All values below are estimates from a machine-learned model of what the named method would give, not calculations or measurements. Some random noise has been added.

Estimated r²SCAN puts the relaxed work of separation for an overlayer of Ag(111) on ZrO2-terminated cubic perovskite-structured BaZrO3(001) with 4.5 atoms/nm² of C at the buried interface (remark: not checked against measurements) at 0.49 J/m².
The estimated r²SCAN prediction for the film-substrate work of separation (including relaxation, with the impurity remaining on the surface where it is more stable) of In(101) on lithium niobate-structured LiNbO3(11-20) with Cl at 12.8 atoms per nm² between them (remark: not checked against measurements) is 0.21 J/m².
Modelling an interface holding an amount of Ti equivalent to 1.00 ML between Sn(100) and ZrO2(001) (tetragonal zirconia type) (remark: not checked against measurements) with estimated r²SCAN, one finds that the impurity-modified work of separation is about 2.3 J/m².
Estimated r2SCAN+rVV10 predicts the work of adhesion (energy per area to part the interface into relaxed surfaces, leaving the impurity where the energy is lower) for Cu(001) deposited over 4.2 atoms of O per square nanometre on TiSi-terminated Mn5Si3-structured Ti5Si3(0001) (remark: this method has passed no lab check, and failed one on pairs that react) to be 1.9 J/m².
Method: estimated r2SCAN+rVV10; property: relaxed work of adhesion; structure: the Rh(001)/TiO2(110) (rutile type) stack with 0.41 ML of Si between the layers (remark: this method failed a lab check: a work of adhesion's change between two substrates); value: 1.8 J/m².
Going by estimated r2SCAN+rVV10, the relaxed separation energy per unit area for a layer of Cu(111) on a substrate of TiSi-terminated Mn5Si3-structured Ti5Si3(10-11) with F impurities at 7.4e14 cm⁻² sandwiched between them (remark: this method has passed no lab check, and failed one on pairs that react) should be 1.0 J/m².
Here the work of separation for the Cd(0001)/Al2O3(100) (β-gallia type) interface with Ti impurities at 3.1e14 cm⁻² (remark: not checked against measurements) is given by estimated r²SCAN as 0.4 J/m².
The estimated r2SCAN+rVV10 result for the work of separation (relaxed separated slabs minus the joined interface, per unit area, with the impurity on its preferred side) of a film of NiAl(110) on W5Si3-structured Mo5Si3(101) with 8.7e14 S atoms per square centimetre at the interface (remark: this method has passed no lab check, and failed one on pairs that react) is 1.4 J/m².
The work of separation (relaxed, with the impurity staying on whichever surface gives the lower energy) obtained with estimated r2SCAN+rVV10 for the Cu(111)/Ta-terminated ε-Fe2N-structured Ta2N(0001) stack with 8.3 atoms of N per square nanometre between the layers (remark: this method has passed no lab check, and failed one on pairs that react) is 2.3 J/m².
If you need the relaxed work of separation (impurity left on the energetically preferred surface) for a layer of Ba(110) on a substrate of rock salt-structured MgO(001) with F at 6.6 atoms per nm² sandwiched between them (remark: not checked against measurements), estimated r²SCAN gives 0.5 J/m².
With estimated r²SCAN, the work of separation for Sn(100) on SiC(11-20) (4H type) with O impurities at 1.2e15 cm⁻² trapped beneath the film (remark: not checked against measurements) is 2.36 J/m².
[estimated r2SCAN+rVV10] The separation energy per unit area (after relaxation, impurity kept on the side that minimizes the energy) for the Au(001)/scheelite-structured CaWO4(001) stack with a sheet density of 1.0e15 Cl atoms per cm² between the layers (remark: this method failed a lab check: a work of adhesion's change between two substrates) is 0.23 J/m².
